The numbers that follow are not calculations or measurements: all are machine-learned estimates of what the specified method would give. Some random noise has been added.

Based on ML-r2SCAN, the interfacial dopant segregation energy for Ir2Si on SiGe(110) with interstitial S at the interface (remark: an idealized interface) is estimated at about -2.1 eV.
The table lists the ML-HSE06 binding energy (separated minus paired, all defects neutral) for the Fe-on-W substitution as a nearest neighbour of the W adatom in monolayer WSe2 as 2.6 eV.
The defect binding energy (pair and separate parts all uncharged, positive means bound) obtained with ML-HSE06 for the Na_i defect directly beside Ga on the Ti sublattice in TiO2 (I41/amd) is 3.57 eV.
Modelling one Sn atom in place of a host Si atom at the Si(111) face beneath a layer of Ir (remark: an idealized interface) with ML-r2SCAN, one finds that the segregation energy per atom (most stable interface position minus a position inside the semiconductor) is -0.37 eV.
Note that the ML-HSE06 incremental binding energy (separate cluster and interstitial minus the combined complex, all neutral) for the complex formed when Co at an interstitial site joins a vacancy decorated with three Se on adjacent substitutional sites in silicon is about 1.5 eV.
Within the ML-r2SCAN+rVV10 approximation, the relaxed work of separation (cost per unit area of detaching the film, with the impurity on the more favourable face) for Nb(110) on Ti-ended Ti5Si3(0001) (Mn5Si3 structure) with F at 1/4 monolayer coverage trapped beneath the film (remark: this method has passed no lab check, and failed one on pairs that react) takes the value 2.5 J/m2.
The ML-HSE06 result for the binding energy (drop in energy from two distant neutral defects to one neutral pair) of the 1NN complex of Cl on the O sublattice with S occupying one O site in rutile SnO2 is about -0.2 eV.
For a substitutional P atom at the CoSi/SiGe(110) interface (remark: an idealized interface), the segregation energy at the ML-r2SCAN level of theory is about -1.7 eV.
ML-HSE06 predicts the pairwise binding energy for wurtzite BeO with Ag at a site normally held by Be sitting right next to one Cr atom in an interstitial position (remark: all defects neutral) to be 7.39 eV.
In the ML-r2SCAN description of C on the Si sublattice at the NbB (relaxed from COD 1511254)/Si(111) interface (remark: an idealized interface), the best-site segregation energy is -0.79 eV.
Modelling P substituting for Si at the interface that Si(001) forms with Ca (fcc) (remark: an idealized interface) with ML-r2SCAN, one finds that the dopant segregation energy (positive if the dopant prefers the semiconductor interior to every interface site) is -1.43 eV.
The short answer is that the ML-r2SCAN best-site segregation energy for Te at a site normally held by Si at the plane of contact between V3Ge and Si(001) (remark: an idealized interface) is -1.51 eV.
When a single Cr interstitial immediately neighbouring interstitial B in SiGe is treated with ML-HSE06, the defect binding energy (pair and separate parts all uncharged, positive means bound) is 1.7 eV.
